Estimated by a model fitted to DFT

Crystal & Case & Method & Remark & (2+/+) defect level above the top of the valence band [eV] \\
\hline
Si & pair made of a chromium interstitial defect and a chromium interstitial defect & estimated HSE06 & shallow levels aren't counted & 0.51 \\